1. Ta3NbAg6O14 (I4/mmm): ML-r²SCAN shear modulus 54 GPa